Crystal	Symmetry	Method	Cohesive energy per atom [eV per atom]
Bi2In5Ti4	No. 10	ML-r2SCAN meta-GGA	3.4
CaHfMgCN4	R-3m	ML-r2SCAN+rVV10	6.0
Mg2SbO4	No. 20	ML-r2SCAN meta-GGA	4.7
HgCu2BeSc2Se7	No. 21	ML-r2SCAN meta-GGA	3.8
Ir2Co3Fe3	No. 38	ML-r2SCAN meta-GGA	5.3
Sn4RhFe15	No. 123	ML-r2SCAN meta-GGA	4.4
Bi6CuTa2Te12	No. 7	ML-r2SCAN+rVV10	3.4
GdHf	P4/mmm	ML-r2SCAN meta-GGA	5.1
SnInLiP2S	No. 29	ML-r2SCAN meta-GGA	3.4
Sn2Cu5	No. 166	ML-r2SCAN+rVV10	3.9
Mo2WO7	No. 14	ML-r2SCAN+rVV10	6.3
Al3O4F	No. 63	ML-r2SCAN meta-GGA	6.2
Ag5Y3CaGeSe2S8	No. 5	ML-r2SCAN meta-GGA	4.3
Cu3Ta3Ca6N5	No. 2	ML-r2SCAN meta-GGA	5.1
In4PdRh3	No. 229	ML-r2SCAN+rVV10	4.5
Ca2Ga3	Fdd2	ML-r2SCAN meta-GGA	3.0
C6H8Cl2N2Pd	No. 13	ML-r2SCAN+rVV10	4.4
Sn3Sc4	No. 220	ML-r2SCAN meta-GGA	4.4
ordered Ca0.8Sr0.2H2	No. 166	ML-r2SCAN meta-GGA	2.8
Fe2Te15Ru	No. 156	ML-r2SCAN meta-GGA	2.8
Nb2InO6	No. 12	ML-r2SCAN meta-GGA	6.1
Na2InTlTe4	I-4	ML-r2SCAN+rVV10	2.7
Pt3Ga2Ge	No. 25	ML-r2SCAN meta-GGA	5.0
Ga32NiAs32	No. 160	ML-r2SCAN meta-GGA	3.3
ordered K0.5Li0.5FeS2	No. 5	ML-r2SCAN+rVV10	4.0
Rh2GeSi	P21/c	ML-r2SCAN meta-GGA	5.6
RuMo13Cu3Cr5	No. 62	ML-r2SCAN meta-GGA	4.8
MgHf2Sb	No. 63	ML-r2SCAN meta-GGA	4.6
PdGeAs2	No. 33	ML-r2SCAN+rVV10	3.8
ordered FrSnI0.25BrCl1.75	No. 11	ML-r2SCAN+rVV10	3.2
Be3As2 (beryllium arsenide)	No. 113	ML-r2SCAN+rVV10	3.7
Mg8TlTe6Se3	No. 1	ML-r2SCAN+rVV10	3.2